Estimates, from a fitted model

Table. ML-estimated lattice thermal conductivity [W/(m K)].
Eu9Na9Rh4 = 1.64
Ce₀.₇Dy₀.₃Cd₀.₇Sb₂ = 1.18
YNi₄Zn = 6.7
P₃Al₄As = 34.9
TiSeO = 3.83
F4̄3m TaCoIn = 5.7
As2Ag0.9Cu0.1Ga = 1.92
P1 CaP₁₀Si₇ = 5.2
Tm₅In₂Sb₆ = 2.35
Im3̄ Pr₀.₂₇Nd₀.₆₃Fe₄Sb₁₂ = 1.14
GaSiTe₄Sb = 0.75
Sb2OsSe = 3.27
MnSb₆Pd = 1.49
Zr₃Si = 5.9
Eu3SbP = 1.38
Sr3Ho4S9 = 2.76